Crystal & Symmetry & Theory & Result \\
\hline
Hg$_5$SO$_6$ & C2/c, no. 15 & ML-r2SCAN+SOC & valence-band spin-splitting energy 0.00 meV \\
LiHfSiO$_4$ & Pnma, no. 62 & ML-r2SCAN & Fröhlich polaron constant α of conduction electrons 3.8 \\
KNaFe$_2$Br$_8$ & C2/m, no. 12 & ML-r2SCAN+U+rVV10 shifted to the HSE06 gap & optical anisotropy Δn (589 nm) 0.044 \\
HfSc$_7$Ga$_2$N$_2$O & P$\bar{4}$m2, no. 115 & ML-r2SCAN & ħω_p (intraband, unscreened) 2.60 eV \\
Mg$_3$Hf$_2$ThN$_6$ & C2/m, no. 12 & ML-r2SCAN & highest polar longitudinal optical phonon frequency 675 cm^-1 \\
LaMg$_2$Ge$_2$ & I4/mmm, no. 139 & ML-r2SCAN & C44 37.9 GPa \\
LiFe(AsO$_4$)F & Pbcn, no. 60 & ML-r2SCAN+U shifted to the HSE06 gap & refractive index at 589 nm 1.86 \\
CaSbO2F & P21/m & ML-r2SCAN & bandgap (r2SCAN, SOC not included) 3.11 eV \\